Approximate values from a learned model (not simulated directly).

compound & symmetry & system & theory & remark & result \\
\hline
ScSi on β-Ga2O3(-201) & - & - & ML-r2SCAN & - & interfacial energy -4.5 J/m2 \\
Ni-B-P-Si glass (22 at.% B, 19 at.% P and 15 at.% Si, balance Ni) & - & - & ML-r2SCAN & a learned potential made the glass & energy of formation from the elements -0.1 eV/atom \\
β-Al0.75In0.5Ga0.75O3/β-Al0.5Ga1.5O3 on β-Al0.5Ga1.5O3(010) & - & - & an ML model of a dielectric-dependent hybrid+SOC & this method failed a lab check & conduction band step from the first layer to the second layer 0.6 eV \\
TbAsO4(110) [I4_1/amd] with an Ag(111) [Fm-3m] overlayer & - & - & ML-r2SCAN+rVV10 with HSE06 band edges & this method failed a lab check; 4f levels left out & n-type Schottky barrier 1.5 eV \\
Sn dissolved in Co at 450 K & - & - & ML-r2SCAN & - & free energy of grain boundary segregation -0.7 eV \\
PdBi2/ML WSi2N4 junction & - & - & ML-r2SCAN+rVV10 & - & Wad (unrelaxed) 0.3 J/m2 \\
Si/Si0.78125Ge0.09375Sn0.125 heterojunction, strained to Ge (110) & - & - & ML-HSE06+SOC & this method failed a lab check & valence band step from the second layer to the first layer -0.2 eV \\
ScNiRhAl & P-4 & (101) surface & an ML model of the study of adsorption in HSE06+D4 (starting from r2SCAN's structures) & - & adsorption energy E_ads of CO calculated using HSE06 with the D4 dispersion correction -2.2 eV \\
Na18Sr6ZrPb4O21 & R-3, no. 148 & - & ML-PBEsol & - & bulk modulus 62 GPa \\
BaZrO3/Ca0.5Pb0.5Zr0.5Sn0.5O3 heterojunction, strained to PbSnO3 (001) & - & - & an ML model of a dielectric-dependent hybrid+SOC & this method failed a lab check & valence band step from the second layer to the first layer -1.3 eV \\
Sc5Sb4S & I4/m, no. 87 & (310) face & ML-r2SCAN+rVV10 & - & surface energy per unit area 0.7 J/m2 \\
body-centered cubic Al & - & dilute Ru impurity & ML-r2SCAN & - & dissolution energy from the elemental solute -1.9 eV \\
I-42d ZnSnAs2(110) on Pn-3m SiC2N4(110) & - & - & ML-r2SCAN+rVV10 & this method failed a lab check & interface separation energy 0.5 J/m2 \\
Sc2Te3(001) [Fddd]/AlGaAs2(100) [P-4m2] [zincblende (110)] heterostructure & - & - & ML-r2SCAN+rVV10 with HSE06 band edges & - & valence band step from the substrate to the film 0.5 eV \\
La2AgBi & P4/mmm, no. 123 & - & ML-r2SCAN & - & bulk modulus 54 GPa \\
aluminum scandium silicon oxide glass (Sc/(Al+Sc+Si) = 0.32, Si/(Al+Sc+Si) = 0.09) & - & - & ML-r2SCAN with HSE06's shift & a learned potential made the glass; this method failed a lab check & predicted band gap energy by the Tauc method 5.9 eV \\
C-H-La-B glass (23 at.% H, 9 at.% La and 5 at.% B, balance C, 2.228 g/cc) & - & - & ML-r2SCAN+rVV10 & a learned potential made the glass & energy of formation from the elements 0.1 eV/atom \\
Pd(111)/ML MoTe2 junction & - & - & ML-r2SCAN+rVV10 & - & Wad (unrelaxed) 1.6 J/m2 \\
Te-Al glass (24 at.% Al, balance Te) & - & - & ML-r2SCAN+rVV10 & a learned potential made the glass & modulus of elasticity 22 GPa \\
MgSnTe2 & P4/mmm & Sn migration by the vacancy mechanism, charge: 2, path: the easiest & ML-r2SCAN+rVV10 on a learned potential's paths & - & migration barrier 1.1 eV \\
lutetium aluminum titanium hafnium oxide glass (Al/(Lu+Al+Ti+Hf) = 0.27, Ti/(Lu+Al+Ti+Hf) = 0.19, Hf/(Lu+Al+Ti+Hf) = 0.18) & - & - & ML-r2SCAN+rVV10 & a learned potential made the glass & dens. 7.0 g/cm^3 \\
SiO2(01-11) [P3_221] with a ThN(100) [Fm-3m] overlayer & - & - & ML-r2SCAN+rVV10 with HSE06 band edges & this method failed a lab check & n-type Schottky barrier 2.2 eV \\
SrHf3Zn3In9Ga2 & P3m1 & - & ML-r2SCAN & - & bulk modulus 70 GPa \\
FeV2O6 & C2/c & - & ML-HSE06, on the structure from r2SCAN+U & - & optical permittivity ε_opt 4.3 \\